Surrogate-model predictions

ML-estimated r2SCAN+rVV10 gives hexagonal La (0001) on top of monoclinic Nb2O5 (001) (remark: this method failed a lab check: work of separation) a work of separation of 2.4 J/m². ML-estimated r2SCAN+rVV10 gives cubic Ca (111) on top of rhombohedral PdCoO2 (0001) a work of separation of 5.2 J/m². ML-estimated r2SCAN+rVV10 predicts that tetragonal Sn (100) on top of marcasite-type CuSe2 (010) has a work of separation of 0.7 J/m². ML-estimated r2SCAN+rVV10 gives Pm-3m VTc(111) on R-3m NaRhO2(10-14) (remark: this method failed a lab check: work of separation) a work of separation of 2.9 J/m². ML-estimated r2SCAN+rVV10 predicts that cubic NiMnSb (110) on top of cubic ScPt3 (100) has a work of separation of 3.5 J/m². ML-estimated r2SCAN+rVV10 predicts that rock-salt TbN (100) on top of tetragonal Si3Ge (110) [diamond structure (100)] has a work of separation of 1.8 J/m². ML-estimated r2SCAN+rVV10 predicts that orthorhombic PdGe (101) on top of tetragonal CuAl2 (110) has a work of separation of 2.3 J/m². ML-estimated r2SCAN+rVV10 gives NaCl-type LaBi (100) on top of hexagonal Nb2AlC (10-10) a work of separation of 1.4 J/m². ML-estimated r2SCAN+rVV10 gives fcc Cu (110) on top of rhombohedral BaGeF6 (11-20) (remark: this method failed a lab check: work of separation) a work of separation of 0.5 J/m². ML-estimated r2SCAN+rVV10 gives trigonal TiTe2 (0001) on top of fcc Co (111) a work of separation of 1.3 J/m². ML-estimated r2SCAN+rVV10 predicts that orthorhombic CaAg (010) on top of fcc Au (100) has a work of separation of 2.3 J/m². ML-estimated r2SCAN+rVV10 predicts that Fm-3m Ag(111) on R-3m KErS2(0001) (remark: this method failed a lab check: work of separation) has a work of separation of 0.3 J/m².